Machine-learning estimates, not calculations

- beta-Ga2O3 [C2/m], W substituting for Ga as a nearest neighbour of a single Ga interstitial: ML-predicted HSE06 complex binding energy, W_Ga(+2) + Ga_i(+3) → W_Ga–Ga_i(+5) -1.75 eV
- c-BN, Be replacing a B atom paired with Br replacing a N atom: ML-estimated HSE06 binding energy (positive if they attract) (Be_B(-1) + Br_N(+2) → Be_B–Br_N(+1)) 2.06 eV
- alpha-quartz SiO2, Ba at a Si site paired with F on the O site: ML-predicted HSE06 (remark: shallow levels aren't counted) E(+1/0) − E_VBM 1.56 eV
- hexagonal La2O3, Co_i-F_i complex: estimated HSE06 binding energy of the +3 complex 0.27 eV
- monoclinic HfO2, Lu on Hf's site next to interstitial O: estimated HSE06 (remark: shallow levels aren't counted) energy of the 0/-1 transition above the valence band top 1.22 eV
- bixbyite In2O3 [Ia-3], C_In-N_O complex: ML-estimated HSE06 binding energy for C_In(+1) + N_O(+3) → C_In–N_O(+4) 2.02 eV
- ZrO2 [P42/nmc], +1 state of Ti interstitial, tetragonal: surrogate r2SCAN kinetic barrier to long-range diffusion 2.16 eV
- Hf0.5Zr0.5O2 in hafnia's polar orthorhombic form, with Hf and Zr in alternate (001) planes, nearest-neighbor pair of Ta substituting for Hf and substitutional Li on the Hf sublattice: surrogate HSE06 binding energy of the pair in charge state -3 0.14 eV
- Si-I, Se_Si-Co_i complex: estimated HSE06 defect-pair binding energy for Se_Si(0) + Co_i(+1) → Se_Si–Co_i(+1) 0.56 eV
- wurtzite ZnO, F on O's site next to N on O's site: ML-predicted HSE06 binding energy for F_O(+1) + N_O(0) → F_O–N_O(+1) 0.09 eV
- wurtzite GaN [P63mc], substitutional Cl on the N sublattice next to Sn on the Ga site: ML-predicted HSE06 (remark: shallow levels aren't counted) position of the +3/+1 level above the VBM 2.13 eV
- sinoite (Si2N2O), nearest-neighbor pair of Te at a N site and Ga on the Si site: estimated HSE06 (remark: shallow levels aren't counted) transition level above valence band (+2/+1) 0.47 eV
- alpha-Al2O3, nearest-neighbour pair of one Ga atom in place of a host Al atom and the N_O substitutional defect: ML-HSE06 binding energy (positive if they attract) (Ga_Al(0) + N_O(+3) → Ga_Al–N_O(+3)) 0.23 eV
- bulk 2H-MoS2, V_Mo-S_i complex: ML-HSE06 (remark: shallow levels aren't counted) thermodynamic charge transition level (-1/-2) from the valence band 1.11 eV
- 4H-SiC [P63mc], Re_Si-Si_i complex: ML-HSE06 binding energy of the 0 complex 2.9 eV
- rhombohedral LaAlO3 [R-3c], K on La's site next to interstitial Ni: estimated HSE06 neutral binding energy 5.84 eV
- fluorite CaF2, interstitial As atom [+1]: ML-r2SCAN rate-limiting migration barrier 1.12 eV
- cubic Sc2O3 [Ia-3], C on Sc's site next to Si on Sc's site: surrogate HSE06 (remark: shallow levels aren't counted) thermodynamic charge transition level (+3/+2) from the valence band 0.46 eV
- bixbyite Y2O3, Sc replacing an Y atom beside Cu on the Y site: estimated HSE06 neutral binding energy 0.36 eV
- Ge, interstitial C in the -1 charge state, diamond-cubic: ML-estimated r2SCAN migration barrier 0.58 eV
- SrTiO3, diffusing Ni interstitials in charge state +3, tetragonal: surrogate r2SCAN long-range migration barrier 1.59 eV
- TaN [P-6m2], vacancy-mediated Ba diffusion, WC-type, on Ta's site, paired with a vacancy of Ta: ML-r2SCAN diffusion barrier 4.31 eV
- ZnTe, 0 state of interstitial B atoms, zinc-blende: ML-predicted r2SCAN migration barrier 0.74 eV
- zinc-blende CdTe, 1NN complex of a single C atom replacing Te with a single Na atom replacing Cd: ML-predicted HSE06 energy gain upon C_Te(+2) + Na_Cd(-1) → C_Te–Na_Cd(+1) 1.2 eV